Rough figures, taken from calculations and perturbed at random.

Approximate dielectric-dependent hybrid with spin–orbit coupling puts the Ec(Ca₀.₅Pb₀.₅HfO₃) - Ec(LaScO₃) for the interface of LaScO₃ with Ca₀.₅Pb₀.₅HfO₃ (substrate: LaScO₃(001)) (remark: this method failed a lab check: barrier for electrons) at -0.81 eV.
Entry for the interface of Al₀.₆₂₅Ga₀.₃₇₅P with AlP (substrate: In₀.₁₂₅Al₀.₈₇₅P(001)): approximate HSE06 with spin–orbit coupling Ec(AlP) - Ec(Al₀.₆₂₅Ga₀.₃₇₅P) = -0.1 eV.
For the interface of In₀.₁₈₇₅Ga₀.₈₁₂₅As with In₀.₆₈₇₅Ga₀.₃₁₂₅P (substrate: In₀.₆₈₇₅Ga₀.₃₁₂₅P(001)), the Ec(In₀.₆₈₇₅Ga₀.₃₁₂₅P) - Ec(In₀.₁₈₇₅Ga₀.₈₁₂₅As) expected from approximate HSE06 with spin–orbit coupling is 0.2 eV.
The value we adopt for the approximate HSE06 with spin–orbit coupling Ec(Si₀.₅Ge₀.₅) - Ec(Ge) of the interface of Ge with Si₀.₅Ge₀.₅ (substrate: Si₀.₂₅Ge₀.₇₅(001)) is about -0.5 eV.
[approximate HSE06 with spin–orbit coupling] The Ec(AlAs) - Ec(In₀.₂₅Al₀.₇₅As₀.₆₈₇₅P₀.₃₁₂₅) for the interface of In₀.₂₅Al₀.₇₅As₀.₆₈₇₅P₀.₃₁₂₅ with AlAs (substrate: AlAs(001)) is about 0.0 eV.
Approximate dielectric-dependent hybrid with spin–orbit coupling puts the Ec(PbHf₀.₅Ti₀.₅O₃) - Ec(LaScO₃) for LaScO3/PbHf0.5Ti0.5O3 on PbHf0.5Ti0.5O3(001) (remark: this method failed a lab check: barrier for electrons) at -2.05 eV.
For the interface of MgS with Cd₀.₁₂₅Mg₀.₈₇₅S (substrate: GaAs(001)), the approximate HSE06 with spin–orbit coupling Ec(Cd₀.₁₂₅Mg₀.₈₇₅S) - Ec(MgS) is -0.23 eV.
This section concerns Ba0.5Sr0.5HfO3/Ca0.5Pb0.5SnO3 on PrScO3(001) (remark: this method failed a lab check: barrier for electrons), whose Ec(Ca₀.₅Pb₀.₅SnO₃) - Ec(Ba₀.₅Sr₀.₅HfO₃) in approximate dielectric-dependent hybrid with spin–orbit coupling is -1.62 eV.
For the interface of Al₀.₆₂₅Ga₀.₃₇₅Sb with In₀.₅₆₂₅Ga₀.₄₃₇₅Sb (substrate: In₀.₅₆₂₅Ga₀.₄₃₇₅Sb(110)), approximate HSE06 with spin–orbit coupling gives the Ec(In₀.₅₆₂₅Ga₀.₄₃₇₅Sb) - Ec(Al₀.₆₂₅Ga₀.₃₇₅Sb) as -0.34 eV.
The approximate HSE06 with spin–orbit coupling number for the Ec(GaAs₀.₇₅Sb₀.₂₅) - Ec(InP) of the interface of InP with GaAs₀.₇₅Sb₀.₂₅ (substrate: InP(110)) is -0.28 eV.
Within approximate HSE06 with spin–orbit coupling, the Ec(InAs) - Ec(Cd₀.₈₇₅Mg₀.₁₂₅Se) for the interface of Cd₀.₈₇₅Mg₀.₁₂₅Se with InAs (substrate: InAs(110)) (remark: this method failed a lab check: barrier for electrons) comes to about -0.95 eV.
In the case of the interface of In₀.₈₇₅Al₀.₁₂₅As₀.₃₁₂₅Sb₀.₆₈₇₅ with Cd₀.₃₁₂₅Mg₀.₆₈₇₅S₀.₁₂₅Te₀.₈₇₅ (substrate: MgS₀.₁₈₇₅Te₀.₈₁₂₅(110)) (remark: this method failed a lab check: barrier for electrons), the Ec(Cd₀.₃₁₂₅Mg₀.₆₈₇₅S₀.₁₂₅Te₀.₈₇₅) - Ec(In₀.₈₇₅Al₀.₁₂₅As₀.₃₁₂₅Sb₀.₆₈₇₅) from approximate HSE06 with spin–orbit coupling is 1.08 eV.
The approximate HSE06 with spin–orbit coupling number for the Ec(AlP₀.₄₃₇₅Sb₀.₅₆₂₅) - Ec(Zn₀.₁₂₅Cd₀.₁₈₇₅Mg₀.₆₈₇₅Se) of the interface of Zn₀.₁₂₅Cd₀.₁₈₇₅Mg₀.₆₈₇₅Se with AlP₀.₄₃₇₅Sb₀.₅₆₂₅ (substrate: InP(110)) (remark: this method failed a lab check: barrier for electrons) is about 0.29 eV.
Question: For AlP/In0.0625Al0.8125Ga0.125P on AlP(001), what is the Ec(In₀.₀₆₂₅Al₀.₈₁₂₅Ga₀.₁₂₅P) - Ec(AlP) in approximate HSE06 with spin–orbit coupling? Answer: about -0.23 eV.
Method: approximate HSE06 with spin–orbit coupling; property: Ec(In₀.₆₈₇₅Al₀.₁₂₅Ga₀.₁₈₇₅Sb) - Ec(InSb); structure: the interface of InSb with In₀.₆₈₇₅Al₀.₁₂₅Ga₀.₁₈₇₅Sb (substrate: InSb(001)); value: about 0.1 eV.
Using approximate dielectric-dependent hybrid with spin–orbit coupling, we find that the Ec(Ba₀.₅Pb₀.₅HfO₃) - Ec(LaLu₀.₅Y₀.₅O₃) for the interface of LaLu₀.₅Y₀.₅O₃ with Ba₀.₅Pb₀.₅HfO₃ (substrate: LaLu₀.₅Y₀.₅O₃(001)) (remark: this method failed a lab check: barrier for electrons) is about -2.3 eV.
Applied to the interface of Zn₀.₆₈₇₅Mg₀.₃₁₂₅S with CdS (substrate: GaAs(001)), approximate HSE06 with spin–orbit coupling gives the Ec(CdS) - Ec(Zn₀.₆₈₇₅Mg₀.₃₁₂₅S) as -0.99 eV.
